Estimated by a model fitted to DFT

crystal  symmetry  system  functional  migration barrier [eV]
cubic SiC  F-43m, No. 216  vanadium hopping between interstitial positions, 3C, q = 0  surrogate HSE  2.34
monoclinic ZrO₂  P2₁/c, No. 14  diffusion of the Ni_Zr-v_Zr complex, monoclinic, q = -2  surrogate r²SCAN  3.08